Surrogate-model predictions (not simulated directly)

We ran ML-r²SCAN on Sr4Bi2Ir2O11 [Cmc21] and found that its Poisson ratio (ν) is 0.300.